Estimates for ideal, clean interfaces

cubic InAs(100) covered by tetragonal MoSi₂(001) / estimated r²SCAN+rVV10 (remark: this method failed a lab check: work of separation) / work of separation: 1.66 J/m²